Estimates for ideal, clean interfaces

{"compound": "Ibam V₆Si₅(110) on a Pm-3m SmRh(111) substrate", "method": "estimated r2SCAN+rVV10", "work of separation (WoS) [J m⁻²]": 3.69}
{"compound": "Pm-3m MgAu(110) on P63mc ZnO(11-20)", "method": "estimated r2SCAN+rVV10", "remark": "this method failed a lab check: work of separation", "work of separation (WoS) [J m⁻²]": 1.61}
{"compound": "Im-3m Nb(111) on a P6₃/mmc InSe(0001) substrate", "method": "estimated r2SCAN+rVV10", "remark": "this method failed a lab check: work of separation", "work of separation (WoS) [J m⁻²]": 2.6}
{"compound": "P42/mnm V8N(100) on I4/mmm NbPd3(001)", "method": "estimated r2SCAN+rVV10", "work of separation (WoS) [J m⁻²]": 5.18}
{"compound": "Cmc2₁ MoP₂(111) on a P-3m1 Co₂AlSi₂(0001) substrate", "method": "estimated r2SCAN+rVV10", "work of separation (WoS) [J m⁻²]": 2.23}
{"compound": "R32 Ni₃Se₂(10-11) on an Im-3m Fe(100) substrate", "method": "estimated r2SCAN+rVV10", "work of separation (WoS) [J m⁻²]": 2.51}
{"compound": "Pnma PdSi(111) on a P6/mmm TaB₂(10-12) substrate", "method": "estimated r2SCAN+rVV10", "work of separation (WoS) [J m⁻²]": 3.48}
{"compound": "Pnna SnWO4(010) on Pnnm FeP2(010)", "method": "estimated r2SCAN+rVV10", "work of separation (WoS) [J m⁻²]": 0.81}
{"compound": "I4/mcm CoSn₂(100) on a P6/mmm NbB₂(0001) substrate", "method": "estimated r2SCAN+rVV10", "work of separation (WoS) [J m⁻²]": 3.07}
{"compound": "Fm-3m Rh(100) on an Im-3m Nb(110) substrate", "method": "estimated r2SCAN+rVV10", "work of separation (WoS) [J m⁻²]": 6.15}
{"compound": "Fm-3m Ir₂P(100) on a F-43m AlAs(110) substrate", "method": "estimated r2SCAN+rVV10", "remark": "this method failed a lab check: work of separation", "work of separation (WoS) [J m⁻²]": 3.45}
{"compound": "RuAl(110) on Sr-ended SrMoO3(001) (cubic perovskite structure)", "method": "estimated r2SCAN+rVV10", "remark": "this method has passed no lab check, and failed one on pairs that react", "interfacial cleavage energy [J m⁻²]": 1.21}